Surrogate-model predictions

With ML-predicted HSE06, we obtain for the first-neighbour pair formed by Sn on the Ga sublattice and the Li_i defect in wurtzite GaN (remark: shallow levels aren't counted) a E(+2/0) − E_VBM of 3.04 eV.
Calculations on the V_O defect directly beside Br on the O sublattice in monoclinic HfO2 with ML-predicted HSE06 (remark: shallow levels aren't counted) yield a transition level above valence band (+5/+3) of 0.24 eV.
Calculations on a Li atom at an interstitial site beside Ge on the Al site in α-Al2O3 with ML-estimated HSE06 (remark: shallow levels aren't counted) yield a position of the +2/0 level above the VBM of 4.98 eV.
With surrogate HSE06, we obtain for one As atom in place of a host C atom directly beside C occupying one Si site in 4H-SiC (remark: shallow levels aren't counted) a 0/-1 thermodynamic level (from VBM) of 3.04 eV.
With ML-estimated HSE06, we obtain for the first-neighbour pair formed by substitutional Si on the O site and substitutional Ga on the Ti site in rutile TiO2 (remark: shallow levels aren't counted) a +3/+1 level, VBM-referenced of 2.63 eV.
Calculations on a Na_i interstitial beside Li on the Si site in α-quartz SiO2 in P3221 with ML-estimated HSE06 (remark: shallow levels aren't counted) yield a (+2/+1) level measured from the valence band maximum of 0.22 eV.
Calculations on a nearest-neighbor pair of a Li_i interstitial and a Ti_Ga substitution in β-Ga2O3 in C2/m with ML-estimated HSE06 (remark: shallow levels aren't counted) yield a +2/+1 level, VBM-referenced of 3.11 eV.